Estimates, from a fitted model

# ML-estimated zero-frequency dielectric constant; ML-estimated melting point [K]; ML-estimated bandgap [eV]
Y2Te3 is 17 1798 1.15
Be$_{0.73}$Mg$_{0.27}$O is 8 2228 9.09
CaZr$_{4}$Cu$_{3}$O$_{12}$ (space group Im$\bar{3}$) is 47 2073 2.07
ErCo2O5 is 14 1755 1.11
PbTi$_{0.63}$Sn$_{0.37}$O$_{3}$ is 623 1435 3.41
Sr$_{0.11}$Ca$_{0.89}$MnO$_{3}$ is 39 1939 1.45
B4Li6Se12Zn3 (space group P-1) is 7.9 975 3.02
BaZn$_{2}$(SeO$_{4}$)$_{3}$ (space group P6$_{3}$/m) is 8 1038 4.24
Ba$_{2}$Y$_{0.85}$Lu$_{0.15}$NbO$_{6}$ is 43 2670 3.83
Pb$_{3}$WO$_{6}$ is 47 1209 3.17
KPCS is 7.4 602 3.30
La$_{3}$MgTl$_{3}$Zn$_{3}$S$_{10}$ is 19 1278 2.58
Nd$_{0.95}$Pr$_{0.05}$NbO$_{4}$ is 19 1984 4.64
Ca$_{5}$Cl$_{2}$O$_{4}$ is 10 2064 6.46
PbTi$_{0.6}$Sn$_{0.4}$O$_{3}$ is 702 1459 3.35
Ba3Tb2Br2O5 is 16 1884 4.64
KGaI$_{4}$O$_{12}$ is 10 757 4.13
Y$_{2}$TiO$_{5}$ is 15 2357 4.01
LaBa2TaO6 (space group C2/m) is 39 2523 4.49
KYO$_{2}$ is 12 2234 6.05
Be0.1Mg0.9O is 10 2507 7.65
Sn$_{3}$Ti$_{2}$(PbO$_{3}$)$_{5}$ is 690 1498 3.26
RbMgVSe$_{4}$ is 9 990 1.33
Sr$_{3}$Y$_{6}$Si$_{2}$O$_{16}$ is 14 2305 6.01
Sr$_{2}$NiSi$_{2}$S$_{7}$ is 10 1464 2.44
Ce$_{0.6}$Sr$_{1.4}$CuO$_{4}$ is 22 1684 1.71
RbPdICl2 is 6.9 696 1.76
Ba2NdNbS6 is 37 1752 1.53
Na$_{2}$Si$_{3}$SnO$_{9}$ is 7.4 1587 5.76
Li$_{3}$Au(VO$_{4}$)$_{2}$ is 8 1022 2.30
Li$_{2}$ZnSi$_{2}$O$_{6}$ is 6.3 1394 6.67
Ba4BiB3O10 is 14 1552 3.46